CoNi₆Ga (space group P6̄m2, hexagonal) | ML-GGA-PBEsol | shear modulus 88 GPa
K₂P₃ (space group Fddd, orthorhombic) | ML-r2SCAN+rVV10 | bulk modulus 19.6 GPa
amorphous W84Mg9Si7 | ML-r²SCAN (remark: a learned potential made the glass) | density 15.98 g/cm³
CaSrLa4Be2O10 (space group P21) | ML-r2SCAN, quasi-harmonic to first order | mean linear thermal expansion at 300 K by r2SCAN 11.6 10⁻⁶/K
Y4Fe2Se (space group I4/mmm) | ML-GGA-PBEsol | resistivity at 300 K 114 μΩ cm
La₄Pr₂C₃I₃N₉ (space group Cmmm, orthorhombic) | ML-r2SCAN+D4 | shear modulus 27.4 GPa
lanthanum aluminium oxide (LaAlO₃) (space group P6₃/mmc, hexagonal), (101̄1)-oriented surface | ML-r2SCAN+rVV10 | surface energy 1.59 J/m²
LiGdSn3O8 (space group P3m1), interstitial H | ML-HSE (remark: further charges may be stable) | transition level above valence band (0/-1) 3.97 eV